Estimated by a model fitted to DFT

1. θ-Al2O3, substitutional Ba on the Al site and a single I atom replacing O on neighbouring sites: surrogate HSE06 complex binding energy with E_F at the valence band's top 1.17 eV
2. 2H-WSe2 (P63/mmc), Ag on the W site paired with O replacing a Se atom: surrogate HSE06 pair binding energy (Ag_W(-3) + O_Se(0) → Ag_W–O_Se(-3)) 0.45 eV
3. zircon, ZrSiO4, nearest-neighbor pair of Te replacing an O atom and Ga at a Zr site: estimated HSE06 binding energy when E_F lies at the valence band's top 2.59 eV
4. LiTaO3, Sb in interstitial configuration, q = +3, rhombohedral: ML-estimated r2SCAN energy barrier for diffusion (excluding formation) 2.07 eV
5. wurtzite AlN, Li on the Al site next to Mo at an Al site: surrogate HSE06 Fermi-level-dependent binding energy at the valence band's top 0.05 eV
6. silicon, N on Si's site next to interstitial Na: ML-estimated HSE06 neutral complex dissociation energy 1.38 eV
7. diamond (C), substitutional sulfur on the carbon sublattice paired with a lithium atom at an interstitial site: ML-estimated HSE06 binding energy (attraction positive) for S_C(+1) + Li_i(+1) → S_C–Li_i(+2) -0.36 eV
8. wurtzite GaN, nearest-neighbor pair of interstitial Ni and a vacancy on the N site: estimated HSE06 binding energy for E_F pinned at mid-gap 0.69 eV
9. 4H-SiC, Mg on Si's site next to Pd on C's site: ML-estimated HSE06 association energy for Mg_Si(-2) + Pd_C(+1) → Mg_Si–Pd_C(-1) 2.1 eV
10. polar orthorhombic HfO2 (Pca21), Be_Hf-Na_i pair: surrogate HSE06 (remark: shallow levels aren't counted) thermodynamic +1/-1 level above the valence band 1.18 eV
11. zinc-blende GaP, V_Ga-K_i pair: ML-predicted HSE06 (remark: shallow levels aren't counted) (0/-1) level measured from the valence band maximum 0.38 eV
12. beta-Si3N4 (P63/m), Si substituting for N next to a Cr interstitial: ML-predicted HSE06 energy released by the reaction Si_N(+1) + Cr_i(+2) → Si_N–Cr_i(+3) 0.22 eV
13. monoclinic ZrO2, single O interstitial adjacent to S at a site normally held by O: ML-estimated HSE06 (remark: shallow levels aren't counted) CBM-referenced depth of ε(0/-2) 2.2 eV
14. In2O3 (Ia-3), interstitial Ag atoms in charge state +2, bixbyite: surrogate r2SCAN energy barrier for diffusion (excluding formation) 0.85 eV
15. wurtzite ZnO, Zn vacancy paired with one Li atom in an interstitial position at nearest-neighbour distance: surrogate HSE06 (remark: shallow levels aren't counted) E(0/-1) − E_VBM 0.41 eV
16. fluorite-type calcium difluoride (Fm-3m), vanadium hopping between interstitial positions, q=+5: ML-predicted DFT-r2SCAN migration barrier 2.62 eV
17. rutile TiO2 (P42/mnm), first-neighbour pair formed by the Mo_Ti substitutional defect and the Nb_Ti substitutional defect: ML-HSE06 (remark: shallow levels aren't counted) +1/0 level, VBM-referenced 3.18 eV
18. InGaZnO4 (P2/m), F_O substitutional defect and Sr substituting for Zn on neighbouring sites, an ordered alloy: ML-predicted HSE06 binding energy (positive if they attract) (F_O(+1) + Sr_Zn(0) → F_O–Sr_Zn(+1)) 0.28 eV
19. α-quartz SiO2 (P3221), nearest-neighbor pair of a Be_i interstitial and a Se atom occupying an O site: ML-predicted HSE06 reaction energy gain for Se_O(0) + Be_i(+2) → Se_O–Be_i(+2) 0.26 eV
20. β-Ga2O3, complex of Si in place of one O atom and Ta on the Ga site: ML-HSE06 (remark: shallow levels aren't counted) position of the +4/+2 level above the VBM 1.73 eV
21. rutile GeO2 (P42/mnm), nearest-neighbour configuration of B substituting for Ge and the Zn_Ge substitutional defect: surrogate HSE06 (remark: shallow levels aren't counted) -2/-3 level, VBM-referenced 1.92 eV
22. zinc-blende GaAs, Hf on Ga's site next to Sr on Ga's site: ML-estimated HSE06 binding energy associated with Hf_Ga(+1) + Sr_Ga(-1) → Hf_Ga–Sr_Ga(0) 0.33 eV
23. hafnon, HfSiO4, Ge on Si's site next to interstitial H: estimated HSE06 binding energy (positive if they attract) (between neutral defects) 0.69 eV
24. SiGe, ordered as zinc blende (the real alloy is random), single P atom replacing Si directly beside In at a site normally held by Si: ML-predicted HSE06 binding energy in the neutral charge state 1.43 eV